Estimates, from a fitted model

compound | ML-estimated band gap [electronvolts]
NaTiZn$_{3}$O$_{4}$ is 2.41
Li$_{4}$Hf$_{2}$Ge$_{3}$O$_{12}$ is 5.58
TmH3 is 2.47
Ga1.75Sn0.25O3 is 4.71
Tl2SeI6 is 1.22
AsSe$_{2}$ is 1.66
AgAl$_{0.95}$Ga$_{0.05}$Se$_{2}$ is 2.58
InSeBr is 2.49
SiAsPd is 0.85
Li$_{2}$La$_{2}$Pb$_{3}$O$_{10}$ is 2.44
H$_{4}$MnBiTe$_{6}$ is 0.59
Al$_{0.3}$Ga$_{0.7}$CuS$_{2}$ is 2.66
Pb$_{1.73}$Sn$_{1.27}$O$_{4}$ is 2.77
Bi$_{1.39}$Sb$_{0.61}$Te$_{3}$ (space group R-3m, rhombohedral) is 0.15
BaGeAu$_{2}$S$_{4}$ is 2.16
CsBa$_{2}$Nb$_{0.75}$Ta$_{2.25}$O$_{10}$ is 3.50
K$_{1.25}$Bi$_{7.22}$Sb$_{0.03}$Pb$_{3.5}$Se$_{15}$ is 0.46
AsCl$_{5}$ is 3.05
YAlAg2S4 is 2.37
Sb$_{4}$Pb$_{9}$S$_{15}$ is 1.29
SrYGaO$_{4}$ is 5.01
Cs2Nb0.94V0.06CuSe4 (space group Fddd) is 2.00
SrCuSi$_{4}$S$_{10}$ is 2.60
Ca$_{3}$F$_{3}$BiSe$_{3}$ is 1.46
La2Mn0.75Co0.25O4 is 2.82
Nb$_{6}$PSb$_{3}$O$_{25}$ is 3.57
Pr$_{0.87}$Y$_{0.13}$H$_{3}$ is 2.21
Se(BrO3)2 is 3.39
BaCa(MoO$_{4}$)$_{2}$ is 4.43
SrFeCo(AsO4)2 is 2.62
CsSrPS$_{4}$ is 3.92
Bi0.95As0.05F3 is 4.35